Estimates for ideal, clean interfaces

According to estimated r2SCAN+rVV10, P63/mmc ZrNi3(10-10) on Fm-3m HfC(100) has a work of separation W_sep of 3.04 J/m².
At the estimated r2SCAN+rVV10 level, the P2_1/m HfTe3(001)/P6_3/mcm Hf5Ge3(10-11) interface shows a work of separation W_sep of 1.97 J/m².
At the estimated r2SCAN+rVV10 level, Pbam Ru5Si3(110) on Pnma BaCu2Se2(100) (remark: this method failed a lab check: work of separation) shows a work of separation W_sep of 2.66 J/m².
According to estimated r2SCAN+rVV10, the Fd-3m PrPt2(111)/Pnna SnWO4(010) interface (remark: this method failed a lab check: work of separation) has a work of separation W_sep of 2.64 J/m².
At the estimated r2SCAN+rVV10 level, the Pa-3 PtAs2(110)/Fm-3m PbS(110) interface shows a work of separation W_sep of 0.95 J/m².
According to estimated r2SCAN+rVV10, the P-3m1 ZrTe2(0001)/Fm-3m Ni(100) interface has a work of separation W_sep of 1.65 J/m².
According to estimated r2SCAN+rVV10, the Fddd Sc2S3(001)/F-43m ScAuSn(110) interface has a work of separation W_sep of 1.08 J/m².
At the estimated r2SCAN+rVV10 level, the Pm-3m LaCd(100)/Im-3m Li(110) interface shows a work of separation W_sep of 1.38 J/m².
At the estimated r2SCAN+rVV10 level, the Pm-3m LaZn(111)/I4/mmm OsAl2(110) interface (remark: this method failed a lab check: work of separation) shows a work of separation W_sep of 2.72 J/m².
According to estimated r2SCAN+rVV10, the P6_3/mmc LaSeF(0001)/P6_3/mmc LiO(10-10) interface has a work of separation W_sep of 1.14 J/m².
At the estimated r2SCAN+rVV10 level, the R-3 CaSnO3(10-14)/P-4m2 Ga2AsP(112) [zincblende (110)] interface shows a work of separation W_sep of 1.39 J/m².
According to estimated r2SCAN+rVV10, a Tl(0001)/B-terminated MoB2(0001) stack (remark: this method has passed no lab check, and failed one on pairs that react) has a work of separation W_sep of 1.53 J/m².
According to estimated r2SCAN+rVV10, Pnnm CuSe2(101) on P6/mmm ThNi2(10-10) has a work of separation W_sep of 3.44 J/m².
According to estimated r2SCAN+rVV10, a Cd(0001)/Mo-terminated MoB2(0001) stack (remark: this method has passed no lab check, and failed one on pairs that react) has a work of separation W_sep of 2.93 J/m².
According to estimated r2SCAN+rVV10, the Pnma Ir2Si(100)/Fd-3m Si(110) interface (remark: this method failed a lab check: work of separation) has a work of separation W_sep of 4.57 J/m².
According to estimated r2SCAN+rVV10, the R-3c TeO3(10-11)/P-31m CaSb2O6(11-20) interface has a work of separation W_sep of 1.99 J/m².
According to estimated r2SCAN+rVV10, the P6_3/mmc Ti3SiC2(0001)/Pm-3m PrCd(100) interface has a work of separation W_sep of 3.24 J/m².
At the estimated r2SCAN+rVV10 level, the F-43m ZnS(110)/P2_1 Te2O5(001) interface shows a work of separation W_sep of 0.81 J/m².
According to estimated r2SCAN+rVV10, the Pm-3n Nb3Sn(100)/Fm-3m Ag(100) interface has a work of separation W_sep of 2.59 J/m².
At the estimated r2SCAN+rVV10 level, the R-3m PtTe(0001)/Pnma Ru2Si(001) interface shows a work of separation W_sep of 1.57 J/m².
According to estimated r2SCAN+rVV10, Fm-3m Au(110) on Fm-3m BaF2(110) (remark: this method failed a lab check: work of separation) has a work of separation W_sep of 0.45 J/m².
According to estimated r2SCAN+rVV10, the Fm-3m ScS(100)/P4/nmm CuMnAs(100) interface has a work of separation W_sep of 1.34 J/m².
According to estimated r2SCAN+rVV10, the Pm-3m YZn(100)/P-3m1 HfTe2(0001) interface has a work of separation W_sep of 1.68 J/m².
According to estimated r2SCAN+rVV10, the Pa-3 PdSb2(110)/Pm-3m TlCl(110) interface (remark: this method failed a lab check: work of separation) has a work of separation W_sep of 0.61 J/m².